Learned estimates of DFT results (not calculations).

Task: estimate the ML-r²SCAN with HSE06's shift result for melt-quenched amorphous 41.8La$_{2}$O$_{3}$·58.2TeO$_{2}$ (remark: a learned potential made the glass; this method failed a lab check).
Answer: estimated band gap energy by the Tauc method 3.81 eV

Task: estimate the ML-r²SCAN with HSE06's shift result for amorphous Ta64Si29Ti7 oxide (remark: a learned potential made the glass; this method failed a lab check).
Answer: estimated band gap energy by the Tauc method 4.72 eV

Task: estimate the ML-r²SCAN with HSE06's shift result for melt-quenched amorphous 56TiO$_{2}$·34.1HfO$_{2}$·9.9B$_{2}$O$_{3}$ (remark: a learned potential made the glass; this method failed a lab check).
Answer: estimated band gap energy by the Tauc method 4.18 eV

Task: estimate the ML-r²SCAN with HSE06's shift result for amorphous Zr42Mo41Hf17 oxide (remark: a learned potential made the glass; this method failed a lab check).
Answer: estimated band gap energy by the Tauc method 4.06 eV

Task: estimate the ML-r²SCAN with HSE06's shift result for melt-quenched amorphous 73TeO$_{2}$·12.4Nb$_{2}$O$_{5}$·14.6PbO (remark: a learned potential made the glass; this method failed a lab check).
Answer: estimated band gap energy by the Tauc method 3.61 eV

Q: What does ML-r²SCAN with HSE06's shift give for amorphous Si75B15Al10 oxynitride with 43% N (remark: a learned potential made the glass; this method failed a lab check)?
A: The estimated band gap energy by the Tauc method is 5.27 eV.

Q: What does ML-r²SCAN with HSE06's shift give for melt-quenched amorphous Y$_{10}$As$_{29}$Se$_{61}$ (remark: a learned potential made the glass; this method failed a lab check)?
A: The estimated band gap energy by the Tauc method is 1.67 eV.

Task: estimate the ML-r²SCAN with HSE06's shift result for melt-quenched amorphous 77MgO·14.9Al$_{2}$O$_{3}$·8SiO$_{2}$ (remark: a learned potential made the glass; this method failed a lab check).
Answer: estimated band gap energy by the Tauc method 4.70 eV